Estimated by a model fitted to DFT

Within surrogate r2SCAN+rVV10, a tetragonal V₅Si₃(110)/hexagonal CdSe(101̄0) junction (remark: this method failed a lab check: work of separation) is found to have a work per unit area to separate the interface into two free surfaces of 1.89 J/m^2.
Within surrogate r2SCAN+rVV10, Fm-3m LaTe(100) on P63/mmc Ti2GaC(0001) is found to have a work per unit area to separate the interface into two free surfaces of 2.02 J/m^2.
a monoclinic ZrTe₃(001)/hexagonal Co(101̄0) junction was studied in surrogate r2SCAN+rVV10, where its work per unit area to separate the interface into two free surfaces equals 1.52 J/m^2.
an orthorhombic SrSn(010)/orthorhombic NiSi(011) junction was studied in surrogate r2SCAN+rVV10, where its work per unit area to separate the interface into two free surfaces equals 1.74 J/m^2.
P63/mmc Ru(10-10) on R-3m RbLuSe2(11-20) was studied in surrogate r2SCAN+rVV10 (remark: this method failed a lab check: work of separation), where its work per unit area to separate the interface into two free surfaces equals 1.51 J/m^2.
a cubic TaN(100)/monoclinic Nb₆C₅(021) junction was studied in surrogate r2SCAN+rVV10, where its work per unit area to separate the interface into two free surfaces equals 2.75 J/m^2.
Within surrogate r2SCAN+rVV10, a D03 Fe₃Si(110)/orthorhombic Ir₂Si(100) junction is found to have a work per unit area to separate the interface into two free surfaces of 4.24 J/m^2.
Within surrogate r2SCAN+rVV10, a tetragonal TiAl₃(101)/rhombohedral CaGa₂As₂(101̄4) junction (remark: this method failed a lab check: work of separation) is found to have a work per unit area to separate the interface into two free surfaces of 1.77 J/m^2.
Within surrogate r2SCAN+rVV10, C-terminated WC(0001) with an Ir(001) overlayer (remark: this method has passed no lab check, and failed one on pairs that react) is found to have a reversible work per unit area to separate the interface into two free surfaces of 6.07 J/m^2.
Within surrogate r2SCAN+rVV10, an orthorhombic Ir₃Si₄(100)/tetragonal Mo₂B(101) junction is found to have a work per unit area to separate the interface into two free surfaces of 4.84 J/m^2.
a tetragonal CuAu(110)/hexagonal Sc₅Si₃(0001) junction was studied in surrogate r2SCAN+rVV10, where its work per unit area to separate the interface into two free surfaces equals 3.28 J/m^2.
Within surrogate r2SCAN+rVV10, a cubic LuS(100)/β-Ta₂N(0001) junction is found to have a work per unit area to separate the interface into two free surfaces of 2.83 J/m^2.
Within surrogate r2SCAN+rVV10, an orthorhombic GaO₂H(100)/cubic BaF₂(111) junction is found to have a work per unit area to separate the interface into two free surfaces of 0.65 J/m^2.
Within surrogate r2SCAN+rVV10, an orthorhombic FeAl₃Si₂(100)/orthorhombic FeSe₂(001) junction (remark: this method failed a lab check: work of separation) is found to have a work per unit area to separate the interface into two free surfaces of 1.91 J/m^2.
Within surrogate r2SCAN+rVV10, P-3m1 PtSe2(0001) on P-3m1 Ag2BaS2(0001) (remark: this method failed a lab check: work of separation) is found to have a work per unit area to separate the interface into two free surfaces of 0.56 J/m^2.
Within surrogate r2SCAN+rVV10, an orthorhombic ZrSi(010)/L12 NbIr₃(110) junction is found to have a work per unit area to separate the interface into two free surfaces of 4.79 J/m^2.
Within surrogate r2SCAN+rVV10, a cubic LaZn(100)/B₂₇-TiB(001) junction is found to have a work per unit area to separate the interface into two free surfaces of 3.1 J/m^2.
Within surrogate r2SCAN+rVV10, LaAlO₃(101̄4) with a Ce(001) overlayer (remark: this method failed a lab check: a work of adhesion's change between two substrates) is found to have a reversible work per unit area to separate the interface into two free surfaces of 2.15 J/m^2.
a MAX-phase Ti₂GaN(0001)/TiSi₂(010) [Cmcm] junction was studied in surrogate r2SCAN+rVV10, where its work per unit area to separate the interface into two free surfaces equals 5.2 J/m^2.
Im-3m V(110) on Fddd RuGa2(001) was studied in surrogate r2SCAN+rVV10 (remark: this method failed a lab check: work of separation), where its work per unit area to separate the interface into two free surfaces equals 4.57 J/m^2.
Within surrogate r2SCAN+rVV10, a hexagonal Sc₅Si₃(0001)/cubic Ca(111) junction is found to have a work per unit area to separate the interface into two free surfaces of 1.7 J/m^2.
Within surrogate r2SCAN+rVV10, Ta₂C(0001) with a NiAl(110) overlayer (remark: this method has passed no lab check, and failed one on pairs that react) is found to have a reversible work per unit area to separate the interface into two free surfaces of 4.5 J/m^2.
a cubic RuAl(111)/orthorhombic Co₂Si(101) junction was studied in surrogate r2SCAN+rVV10, where its work per unit area to separate the interface into two free surfaces equals 4.86 J/m^2.
Within surrogate r2SCAN+rVV10, a tetragonal ZrH₂(101)/orthorhombic Nb₂B₃(010) junction is found to have a work per unit area to separate the interface into two free surfaces of 3.45 J/m^2.